Values estimated by a neural network for possibly hypothetical materials (not simulated directly)

W(110) on Pt-ended PtCoO2(0001) (delafossite structure) was studied in ML-r²SCAN+rVV10 (remark: this method failed a lab check), where its W_sep equals 6.5 J m⁻². the Sc(0001)/orthorhombic perovskite-type SrHfO3(001) interface was studied in ML-r²SCAN+rVV10 (remark: this method failed a lab check), where its W_sep equals 2.1 J m⁻².